These calculated values have been blurred a little, so none is exact

Q: What does approximate HSE06 give for a Cl_O substitution beside calcium at an aluminum site in α-Al2O3 [R-3c]?
A: The transition level above valence band (+1/0) is 0.76 eV.

Task: estimate the approximate HSE06 result for the Al_Hf-Ba_Hf complex in baddeleyite-type HfO2.
Answer: binding energy when E_F lies at mid-gap 0.52 eV

Q: What does approximate HSE06 give for a nearest-neighbor pair of substitutional sulfur on the nitrogen sublattice and a calcium atom occupying an aluminum site in wurtzite AlN?
A: The complex binding energy for total charge 0 is 0.48 eV.

Task: estimate the approximate HSE06 result for Y on Zr's site next to Y on Zr's site in m-ZrO2 (remark: the host may rearrange around Y_Zr–Y_Zr(+2); the host may rearrange around Y_Zr(+1)).
Answer: binding energy of the pair in charge state +2 1.13 eV

Task: estimate the approximate r2SCAN result for As_i carrying total charge -1 in LaAlO3 (rhombohedral) (remark: r2SCAN's barrier changed by -0.35 eV from the smaller supercell to the larger, so it may not be converged in the cell's size).
Answer: migration enthalpy (in all three dimensions) 1.23 eV

Q: What does approximate HSE06 give for the Li-on-Zn substitution in the first coordination shell of the V_In defect in crystalline InGaZnO4, with Ga and Zn ordered in rows (remark: the host may rearrange around Li_Zn–v_In(-1); Li_Zn–v_In can rearrange into a lower defect)?
A: The transition level above valence band (-1/-3) is 1.18 eV.

Task: estimate the approximate HSE06 result for the 1NN complex of O on the N sublattice with an interstitial F atom in wurtzite GaN [P63mc] (remark: O_N–F_i(+2) can rearrange into a lower defect; F_i can rearrange into a lower defect).
Answer: Fermi-level-dependent binding energy at the valence band's top -0.21 eV

Task: estimate the approximate r2SCAN result for C_int in TiSi2 [Fddd] (C54).
Answer: migration enthalpy (along [1 0 0]) 1.26 eV

Task: estimate the approximate HSE06 result for zinc substituting for gallium beside zinc in place of one gallium atom in In0.5Ga0.5As, with In and Ga in alternate (001) planes (the real alloy is mostly random).
Answer: binding energy (positive if they attract) (Zn_Ga(-1) + Zn_Ga(-1) → Zn_Ga–Zn_Ga(-2)) -0.77 eV

Task: estimate the approximate HSE06 result for substitutional N on the O site directly beside Mg on the Sc sublattice in cubic Sc2O3.
Answer: binding energy (positive if they attract) (Mg_Sc(-1) + N_O(+2) → Mg_Sc–N_O(+1)) 0.8 eV

Q: What does approximate hybrid DFT (HSE06) give for interstitial vanadium diffusion in β-Ga2O3 [No. 12] (+3 charge state, unpaired electrons: 2) (remark: In r2SCAN a form with the displaced host atom further from the guest, or the host further rearranged, lies up to 0.2 eV below the lowest compact form)?
A: The migration energy (Em) parallel to [0 0 1] is 0.05 eV.

Q: What does approximate HSE06 give for vacancy-mediated O_N (V_N partner) carrying total charge +2 in BN [F-43m] (zinc-blende) (remark: The guest and the vacancy have formal charges of one sign, so they may repel, and be kept together only by the definition)?
A: The rate-limiting migration barrier (in all three dimensions) is 6.68 eV.

Q: What does approximate r2SCAN give for selenium migration by the vacancy mechanism in SiC [P63mc] (4H, on Si's site, paired with a vacancy of Si, charge -2)?
A: The diffusion barrier (within the (0 0 1) plane) is 4.88 eV.

Q: What does approximate HSE06 give for the Mg_Si-F_i complex in α-quartz SiO2 [P3221] (remark: Mg_Si–F_i(+2) can rearrange into a lower defect; the host may rearrange around Mg_Si–F_i(+2); Mg_Si–F_i(+1) can rearrange into a lower defect; the host may rearrange around Mg_Si–F_i(+1); Mg_Si–F_i can rearrange into a lower defect)?
A: The transition level for +2/+1 relative to the VBM is 0.21 eV.

Q: What does approximate HSE06 give for Y occupying one Zr site as a nearest neighbour of the La_Zr substitutional defect in zircon, ZrSiO4?
A: The binding energy (positive if they attract) (between neutral defects) is -0.02 eV.

Q: What does approximate HSE06 give for substitutional Y on the Hf site with La substituting for Hf as its nearest neighbour in hafnon, HfSiO4?
A: The complex binding energy, La_Hf(+1) + Y_Hf(-1) → La_Hf–Y_Hf(0) is 0.49 eV.

Task: estimate the approximate HSE06 result for a complex of the B-on-Mg substitution and the F_O substitutional defect at nearest-neighbour separation in rock-salt MgO (remark: B_Mg–F_O(-2) can rearrange into a lower defect; B_Mg–F_O can rearrange into a lower defect; at or just beyond a band edge in HSE06).
Answer: -1/-2 ionization level above the VBM 6.73 eV

Task: estimate the approximate HSE06 result for substitutional Al on the Zn site adjacent to S occupying one O site in wurtzite ZnO [P63mc].
Answer: binding energy in the neutral charge state -0.54 eV

Task: estimate the approximate HSE06 result for the 1NN complex of N occupying one Ge site with one Si atom in place of a host Ge atom in diamond-cubic Ge [Fd-3m].
Answer: location of ε(+1/0) above the valence band edge 0 eV

Q: What does approximate r2SCAN give for As_int, q = -1 in quartz-type GeO2?
A: The diffusion barrier (at least along [0 0 1]) is 1.86 eV.

Q: What does approximate HSE06 give for N occupying one O site with La on the Zr sublattice as its nearest neighbour in Hf0.5Zr0.5O2 in hafnia's polar orthorhombic form, with Hf and Zr in alternate (001) planes?
A: The +1/0 thermodynamic level (from VBM) is 1.67 eV.

Task: estimate the approximate HSE06 result for a Te_Si substitution paired with a missing silicon atom in silicon.
Answer: binding energy of the complex formed via Te_Si(+2) + v_Si(-1) → Te_Si–v_Si(+1) 2.55 eV